According to ML-r2SCAN on a learned potential's paths, interstitial Te (Te_i) diffusion in Sc2PTe (P63/mmc) (path: the easiest) has a migration barrier of 0.49 eV.